None of the values below was calculated or measured; each is a machine-learned estimate of what the named method would yield. Some random noise has been added.

Within the ML-predicted HSE06 hybrid DFT approximation, the binding energy (positive if they attract) (between neutral defects) for W on B's site next to interstitial Pd in BN (F-43m) takes the value about 2.05 eV.
Our ML-predicted r2SCAN meta-GGA estimate of the work of separation (relaxed, with the impurity staying on whichever surface gives the lower energy) for the RuAl(110)/SrHfO3(001) (orthorhombic perovskite type) interface after the addition of 0.44 ML of S (remark: not checked against measurements) is 0.29 J m⁻².
When the Ta-Sc pair (Taᵢ–Scᵢ) in hexagonal La₂O₃ is treated with ML-predicted HSE06 hybrid DFT, the binding energy E_b (neutral pair from neutral constituents, positive if bound) is 0.1 eV.
Evaluating the binding energy (positive if they attract) (between neutral defects) for the (Cd_{Si} + Mn_{Si}) complex in zinc-blende SiGe (an ordered alloy) with ML-predicted HSE06 hybrid DFT gives 0.80 eV.
Entry for a film of Au(001) on VB(111) (CrB type) with 7.6e14 atoms/cm² of Zr at the interface (remark: this method has passed no lab check, and failed one on pairs that react): ML-predicted r²SCAN+rVV10 relaxed work of separation = 3.62 J m⁻².
In the case of S at an interstitial site at the Si(110) face beneath a layer of Ta5B6 (remark: an idealized interface), the segregation energy (negative when the best interface site is more stable than a site inside the semiconductor) from ML-predicted r2SCAN meta-GGA is -1.9 eV.
The ML-predicted HSE06 hybrid DFT value of the binding energy (neutral defects, isolated defects minus complex) for an interstitial H atom complexed with a Bi-for-O substitution in alpha-quartz SiO2 is 3.2 eV.
As for P occupying one Si site at the interface between ScPt3 and Si(111) (remark: an idealized interface), the segregation energy (minimum dopant energy over interface sites minus its energy within the semiconductor) with ML-predicted r2SCAN meta-GGA comes out at about -0.90 eV.
Note on Mn at an interstitial site attached to a monovacancy with one Ga substituted in its first shell in diamond cubic Si (Fd3̄m) (remark: all defects neutral): incremental interstitial binding energy with ML-predicted HSE06 hybrid DFT is 3.10 eV.
The ML-predicted r2SCAN meta-GGA number for the interface segregation energy (referenced to the dopant inside the semiconductor, negative if the best interface site attracts it) of N substituting for Si at the Si(111) face beneath a layer of HfRh (relaxed from COD 1522742) (remark: an idealized interface) is -2.2 eV.
For a system consisting of TaB2 on Si(001) with a single Pd interstitial at the interface (remark: an idealized interface), the ML-predicted r2SCAN meta-GGA bulk-to-interface transfer energy (dopant energy at the best interface site minus that in the semiconductor) is -1.92 eV.
In ML-predicted HSE06 hybrid DFT, the full dissociation energy (cost of separating the cluster into a vacancy and individual dopants, all neutral) associated with a complex of one vacancy and three C and one Ge on adjoining lattice sites in Si is 1.4 eV.
For an added Na atom on top of the layer and the P-on-Se substitution in adjacent positions in the monolayer MoSe2 lattice, ML-predicted HSE06 hybrid DFT gives the binding energy (neutral pair relative to its separate neutral parts, positive if bound) as 1.9 eV.
Estimated overall cluster binding energy (all species neutral, positive when more stable than the fully separated parts) for a vacancy with four C on neighbouring lattice sites in germanium (ML-predicted HSE06 hybrid DFT): about 1.04 eV.
In the ML-predicted r2SCAN meta-GGA description of the H interstitial at the interface of Si(111) with an overlayer of Nb6C5 (remark: an idealized interface), the energy of segregation (dopant at the optimal interface site minus dopant in the semiconductor) is -1.2 eV.
